# Surrogate-model predictions for real and hypothetical materials

When amorphous Fe36Co46B10C8 is calculated with ML-DFT (r2SCAN) (remark: a learned potential made the glass), the formation energy relative to the pure elements is 0.11 eV/atom.